Approximate values from a learned model for known or invented materials (not first-principles results):

Ir1 La1 P1 Rh1 Sn1 (P4/nmm) | ML-r²SCAN | shear modulus of elasticity: 65 GPa
Cu(111)/BaO(001) interface | ML-r2SCAN+rVV10 with HSE06 band edges | electron injection barrier: 1.7 eV
Al1 As1 O3 Ra3 (P6₃/mmc) | ML-r2SCAN0 | ΔE_f: -2.5 eV/atom
stack of two ZnPSe₃ monolayers | ML-r2SCAN+rVV10 (remark: this method failed a lab check) | work of separation: 0.26 J/m^2